| compound | theory | remark | valence band step from GaAs<sub>0.3125</sub>Sb<sub>0.6875</sub> to InP [eV] |
|---|---|---|---|
| InP/GaAs<sub>0.3125</sub>Sb<sub>0.6875</sub> heterojunction, pseudomorphic on InP(110) | ML-HSE06+SOC | this method failed a lab check | -1.0 |